Estimates for ideal, clean interfaces

compound	method	remark	work of separation (WoS) [J/m²]
pentamolybdenum trisilicide (100) [I4/mcm]/tantalum hemicarbide (10-10) [P-3m1] junction	ML-predicted r²SCAN+rVV10	-	5.57
Immm V3B4(001) on R-3m CuRhO2(10-14)	ML-predicted r²SCAN+rVV10	this method failed a lab check: work of separation	4.52